* double-layer Ca2CuO2Br2: ML-r²SCAN+rVV10 (remark: this method failed a lab check) work of separation 0.274 J/m²